ML estimates for materials that may not exist

ML-r2SCAN gives CaTeO4 (No. 60) (calculated at 300 K) a median free path (heat carriers) of 39 nm.
ML-r2SCAN+rVV10 predicts that AgBa2AlS4 (No. 11) (calculated at 300 K) has a median free path (heat carriers) of 9 nm.
ML-r2SCAN gives MnCr2Ti2S8 (P21) (at 300 K) a median free path (heat carriers) of 40 nm.
ML-r2SCAN+rVV10 gives As2Se5 (No. 15) (calculated at 300 K) a median free path (heat carriers) of 5 nm.
ML-r2SCAN+U predicts that Mn2PTaO6 (No. 146) (calculated at 300 K) has a median free path (heat carriers) of 31 nm.
ML-r2SCAN gives BaAl2Ti2O8 (No. 147) (calculated at 300 K) a median free path (heat carriers) of 13 nm.
ML-r2SCAN gives Ag2ZnIn2S5 (Cm) (at 300 K) a median free path (heat carriers) of 16 nm.
ML-r2SCAN predicts that GdCoO2S (No. 99) (calculated at 300 K) has a median free path (heat carriers) of 54 nm.
ML-r2SCAN predicts that NiAl4O7 (No. 15) (calculated at 300 K) has a median free path (heat carriers) of 58 nm.
ML-r2SCAN predicts that CoRu3As8 (No. 10) (calculated at 300 K) has a median free path (heat carriers) of 49 nm.
ML-r2SCAN+U predicts that InCoMo2WO9 (No. 8) (calculated at 300 K) has a median free path (heat carriers) of 33 nm.
ML-r2SCAN gives CsPO3 (No. 57) (calculated at 300 K) a median free path (heat carriers) of 3.3 nm.
ML-r2SCAN+U gives Gd2Ni2O7 (No. 227) (calculated at 300 K) a median free path (heat carriers) of 86 nm.
ML-r2SCAN predicts that Li3AlO3 (No. 14) (calculated at 300 K) has a median free path (heat carriers) of 40 nm.
ML-r2SCAN+U predicts that RbFeGe2O6 (No. 15) (calculated at 300 K) has a median free path (heat carriers) of 26 nm.
ML-r2SCAN+rVV10 predicts that CaSrMgP2 (No. 36) (calculated at 300 K) has a median free path (heat carriers) of 41 nm.
ML-r2SCAN gives Gd2O2(CN2) (No. 164) (calculated at 300 K) a median free path (heat carriers) of 28 nm.
ML-r2SCAN+U gives PdTiO4 (No. 12) (calculated at 300 K) a median free path (heat carriers) of 74 nm.
ML-r2SCAN gives CsYbO2 (R-3m) (at 300 K) a median free path (heat carriers) of 21 nm.
ML-r2SCAN predicts that Ba3BiN (No. 194) (calculated at 300 K) has a median free path (heat carriers) of 8 nm.
ML-r2SCAN+rVV10 gives GeAs2S6 (No. 146) (calculated at 300 K) a median free path (heat carriers) of 48 nm.
ML-r2SCAN+U gives La2Co3Au3O12 (No. 12) (calculated at 300 K) a median free path (heat carriers) of 74 nm.
ML-r2SCAN predicts that Rb2Pd3Se4 (No. 70) (calculated at 300 K) has a median free path (heat carriers) of 8 nm.
ML-r2SCAN gives BiCuCl4 (No. 91) (calculated at 300 K) a median free path (heat carriers) of 19 nm.